Crystal  Symmetry  Case  Functional  E<sub>vac</sub> − E<sub>F</sub> [eV]
LaNiCu  Pnma  (010) face  ML-PBEsol  3.2
NiFe  P6<sub>3</sub>/mmc  (11-20) face  ML-LDA  4.9
Ta<sub>6</sub>Fe<sub>5</sub>Ni  Immm  (001) face  ML-r2SCAN  4.5
Y<sub>4</sub>ZnAl<sub>3</sub>  P4/mmm  (102) face  ML-r2SCAN  3.5